Rough figures, taken from calculations and perturbed at random.

Here the trap level E_t − E_v (+2/+1) for C_{O}-Na_{i} in alpha-quartz silicon dioxide (P3221) (remark: C_O–Na_i(+2) may not be converged; C_O–Na_i(+1) is lower with its parts further apart) is given by approximate r²SCAN as 0.09 eV.
The approximate r²SCAN data give the trap level E_t − E_v (0/−2) for As_{Ge}-Ga_{Ge} in rutile germania (P42/mnm) (remark: at or just beyond a band edge in HSE06) as 2.91 eV.
Approximate PBE0 predicts the trap level E_t − E_v (−1/−2) for La_{Hf}-Ti_{Hf} in ordered Hf0.5Zr0.5O2 (Pc, modeled as an ordered alloy) to be 4.15 eV.
Applied to N on O's site next to a vacancy of O in cubic Y2O3 (Ia-3), approximate HSE gives the acceptor ionization energy (0/−1) as about 4.15 eV.
For a V_{W} center in 2H-tungsten diselenide, the acceptor ionization energy (0/−1) expected from approximate r²SCAN is about 0.05 eV.
The table lists the approximate HSE trap level E_t − E_v (+2/+1) for N_{O}-N_{O} in sinoite (disilicon dinitride oxide) as 0.21 eV.
Entry for Cd_{Ga}-Sn_{Ga} in wurtzite gallium(III) nitride: approximate r²SCAN trap level E_t − E_v (+1/0) = about -0.17 eV.
Applied to Ge_{Y}-O_{i} in cubic yttria (remark: Ge_Y–O_i(-1) is lower with its parts further apart), approximate PBE0 gives the trap level E_t − E_v (−1/−3) as about 4.2 eV.
In approximate HSE, the trap level E_t − E_v (+1/0) associated with Sn_{In}-V_{In} in zinc-blende indium(III) phosphide (F-43m) (remark: Sn_In–v_In(+1) can rearrange into a lower defect; Sn_In–v_In(0) can rearrange into a lower defect; Sn_In–v_In can rearrange into a lower defect) is 0.22 eV.
For Al on Hf's site next to interstitial H in monoclinic HfO2 (P21/c), we find the approximate r²SCAN trap level E_t − E_v (+1/0) to be about -0.20 eV.
In the case of Al_{Zr}-N_{O} in baddeleyite (zirconium dioxide) (remark: the host may rearrange around Al_Zr–N_O(0)), the trap level E_t − E_v (0/−2) from approximate PBE0 is about 2.72 eV.
In the case of Mg_{Hf}-Ta_{Hf} in monoclinic hafnia (P21/c), the trap level E_t − E_v (−2/−3) from approximate PBE0 is about 5.74 eV.
Property: trap level E_t − E_v (+1/−1); system: Ca on Hf's site next to F on O's site in monoclinic HfO2 (P21/c) (remark: the host may rearrange around Ca_Hf–F_O(+1)); approximate HSE value: 1.15 eV.
Within the approximate PBE0 approximation, the trap level E_t − E_v (+2/0) for O_{N}-V_{N} in c-boron nitride (remark: O_N–v_N can rearrange into a lower defect) takes the value 2.69 eV.
